# Learned estimates of DFT results (not first-principles results)

When the Ga–V antisite pair in tetragonal VGa3 [I4/mmm] (charge: 0) is calculated with ML-DFT-r2SCAN, the energy cost of swapping two nearby atoms is 3.10 eV. We ran ML-DFT-r2SCAN on the Cd–Hg antisite pair in tetragonal ordered Hg0.5Cd0.25Zn0.25S [I-42m] (charge: 0) and found that its energy cost of swapping two nearby atoms is -0.05 eV. When the Al–Zn antisite pair in cubic ZnAl2O4 [Fd-3m] (charge: 0) is calculated with ML-DFT-r2SCAN, the energy cost of swapping two nearby atoms is 0.87 eV. When the Zn–Y antisite pair in hexagonal YZn2 [P6_3/mmc] (charge: 0) is calculated with ML-DFT-r2SCAN, the energy cost of swapping two nearby atoms is 2.11 eV. When the Mo–Mn antisite pair in monoclinic MnMoO4 [C2/m] (charge: 0) is calculated with ML-r2SCAN+U, the energy cost of swapping two nearby atoms is 2.95 eV. We ran ML-DFT-r2SCAN on the Ca–Pt antisite pair in orthorhombic CaPtSn [Pnma] (charge: 0) and found that its energy cost of swapping two nearby atoms is 2.88 eV. When Ta and Na on each other's sites in NaTaO3 [R-3] (charge: 0) is calculated with ML-DFT-r2SCAN, the energy cost of swapping two nearby atoms is 3.55 eV. We ran ML-DFT-r2SCAN on the O–Al antisite pair in monoclinic Al16O23 [C2] (charge: 0) and found that its energy cost of swapping two nearby atoms is 9.62 eV. We ran ML-DFT-r2SCAN on the W–Fe antisite pair in tetragonal WFe2P [I-42m] (charge: 0) and found that its energy cost of swapping two nearby atoms is 0.89 eV. When Al and Pt on each other's sites in LaAlGaSnPt4 [R-3m] (charge: 0) is calculated with ML-DFT-r2SCAN, the energy cost of swapping two nearby atoms is 1.56 eV. When O and Nb on each other's sites in OsNbO4 [Pc] (charge: 0) is calculated with ML-DFT-r2SCAN, the energy cost of swapping two nearby atoms is 7.46 eV. We ran ML-DFT-r2SCAN on Cu and Bi on each other's sites in Bi2Cu2O5 [Pna21] (charge: 0) and found that its energy cost of swapping two nearby atoms is 1.86 eV. We ran ML-DFT-r2SCAN on the Te–Se antisite pair in trigonal ordered ZnSe0.5Te0.5 [P3m1] (charge: 0) and found that its energy cost of swapping two nearby atoms is -0.12 eV. We ran ML-DFT-r2SCAN on the Ac–Mn antisite pair in tetragonal La2MnAcAs2S2 [P-4m2] (charge: 0) and found that its energy cost of swapping two nearby atoms is 2.69 eV. We ran ML-DFT-r2SCAN on the Mg–Ti antisite pair in cubic Mg3TiNi2 [Fd-3m] (charge: 0) and found that its energy cost of swapping two nearby atoms is 1.35 eV. When La and S on each other's sites in La6SO12 [R-3] (charge: 0) is calculated with ML-DFT-r2SCAN, the energy cost of swapping two nearby atoms is 2.30 eV.